Values estimated by a neural network for known or invented materials

Compound & Symmetry & Theory & Estimated electronic band gap [eV] \\
\hline
ZnCdSi$_5$N$_8$ & Pmn2$_1$ & ML-DFT-r2SCAN & 3.51 \\
GdB$_2$O$_4$(OH) & P2$_1$/c & ML-DFT-r2SCAN & 4.76 \\